Task: estimate the ML-r2SCAN result for the (102) face of hafnium tantalum antimonide (HfTa2Sb) (P42/mmc).
Answer: work function 3.86 eV

Task: estimate the ML-r²SCAN+rVV10 result for the (101) surface of Sb3Te2S2 (C2/m).
Answer: work function 4.28 eV